crystal & symmetry & method & remark & predicted energy gap [eV] \\
\hline
K2CaSnO4 & P2/m & ML-DD-r2SCANH with spin-orbit coupling & - & 5.45 \\
K2Ge2O3 & I2_13, no. 199 & ML-HSE06 hybrid DFT & - & 2.22 \\
Sb4(BO4)(AsO4)3 & Cm, no. 8 & ML-HSE06 hybrid DFT & - & 4.16 \\
SrMg4O5 & Cmcm, no. 63 & ML-DD-RSH-CAM with spin-orbit coupling & - & 6.84 \\
C5H11F3P2 & P-1, no. 2 & ML-HSE06 hybrid DFT & - & 6.21 \\
Y4AlS3 & Cmmm, no. 65 & ML-HSE06 hybrid DFT & - & 0.00 \\
ZnRaAlPN4 & Pna21 & ML-DD-r2SCANH with spin-orbit coupling & - & 4.33 \\
RbBa4B3N6 & R3c, no. 161 & ML-HSE06 hybrid DFT & - & 3.28 \\
ordered Cd0.5Hg0.5BiSe2Cl & Pm, no. 6 & ML-HSE06 hybrid DFT & - & 1.79 \\
NiAl5S8 & F-43m, no. 216 & ML-HSE06 hybrid DFT & - & 1.34 \\
Ra2Cd2O2TeS & P3m1, no. 156 & ML-HSE06 hybrid DFT & - & 1.57 \\
ordered Y3PTe1.5S0.5 & C2/m, no. 12 & ML-HSE06 hybrid DFT & - & 0.00 \\
K2SrTi10O22 & Cm, no. 8 & ML-G0W0 with spin-orbit coupling & - & 4.69 \\
Ca2SnO4 & Pbam, no. 55 & ML-PBE0 & - & 5.28 \\
LaNb6Sn6 & P6/mmm, no. 191 & ML-HSE06 hybrid DFT & - & 0.00 \\
ScZn4InTe3Se3 & Cmc2_1, no. 36 & ML-HSE06 hybrid DFT & - & 1.80 \\
SrCa4Mn4Co7O22 & Im-3 & ML-HSE06 hybrid DFT & - & 0.00 \\
AgCu3SiTe4 & P2221 & ML-HSEsol & - & 0.79 \\
CrCS3 & P2_1/m, no. 11 & ML-HSE06 hybrid DFT & - & 0.67 \\
Ba2SmHf2MnO9 & P4_2/mmc, no. 131 & ML-HSE06 hybrid DFT & 4f levels left out & 2.68 \\
Mg11SnAs8 & P-3m1, no. 164 & ML-HSE06 hybrid DFT & - & 0.94 \\
OsAsS & P2_1/c, no. 14 & ML-G0W0 with spin-orbit coupling & - & 1.51 \\
Ca3(PO4)2 & R-3, no. 148 & ML-HSE06 hybrid DFT & - & 7.48 \\
Rb3As3OS2F12 & C2/m, no. 12 & ML-DD-r2SCANH with spin-orbit coupling & - & 7.48 \\
MgPdO3 & R-3, no. 148 & ML-HSEsol & - & 3.28 \\
CsLiCeBr6 & P-31c, no. 163 & ML-HSE06 hybrid DFT & - & 2.68 \\
Ca4Ta3Al2C2N7 & P2_1, no. 4 & ML-HSE06 hybrid DFT & - & 2.77 \\
Cs2W4SeS7Cl6 & P3, no. 143 & ML-HSE06 hybrid DFT & - & 2.70 \\
CuTaO3 & P-1 & ML-DD-r2SCANH & - & 2.98 \\
Na3AlP2 & Ibam, no. 72 & ML-DD-r2SCANH with spin-orbit coupling & - & 2.60 \\
Li12Hf4Sc9B3O32 & P312, no. 149 & ML-HSE06 hybrid DFT & - & 5.55 \\
Cu2Hg2SnSe5 & C2, no. 5 & ML-HSE06 hybrid DFT & - & 0.17 \\